Machine-learning estimates, not calculations

h-boron nitride [P6₃/mmc], S substitutional on N next to a Lu substitutional on B by ML-DFT-HSE06 => complex binding energy (Lu(B)⁻¹ + S(N)⁰ -> (Lu(B)-S(N))⁻¹, isolated defects minus complex) 2.18 eV
wurtzite aluminum nitride [P6₃mc], Ga substitutional on N next to a B substitutional on Al by ML-DFT-HSE06 => complex binding energy (B(Al)⁰ + Ga(N)⁺⁴ -> (B(Al)-Ga(N))⁺⁴, isolated defects minus complex) 2.58 eV
baddeleyite-type hafnium oxide, Mn in an interstitial position next to a W substitutional on Hf by estimated DFT-HSE06 => complex binding energy (W(Hf)⁺² + Mnᵢ⁺¹ -> (W(Hf)-Mnᵢ)⁺³, isolated defects minus complex) 0.09 eV
monoclinic HfZrO₄ (HZO) [Pc], vacancy on the Zr sublattice next to a Li substitutional on Hf, an ordered alloy by ML-DFT-HSE06 => complex binding energy (Fermi energy at mid-gap, isolated defects minus complex) -1.28 eV